Neural-network predictions for real and hypothetical materials:

Q: What does ML-DFT (r2SCAN) give for In2NbO5 (space group C2/c, monoclinic) (calculated at 300 K)?
A: The lattice thermal conductivity (k_L) is 2.70 W m-1 K-1.